Crystal & Symmetry & Theory & Energy of formation [eV per atom] \\
\hline
trigonal N28Ti27 & P-3m1 & ML-r²SCAN & -1.91 \\